Learned estimates of DFT results (not calculations):

Hf3Sn on amorphous Al2O3
functional: ML-r2SCAN
remark: a learned potential made the glass
unrelaxed work of separation: 1.91 J/m²